Surrogate-model predictions

crystal & functional & remark & ideal work of separation [J/m²] \\
\hline
Dy(101̄0) with a ScRh₃(100) overlayer & ML-estimated r²SCAN+rVV10 & - & 4.22 \\
MgF₂(101) with a SrAg₅(101̄0) overlayer & ML-estimated r²SCAN+rVV10 & this method failed a lab check: work of separation & 0.89 \\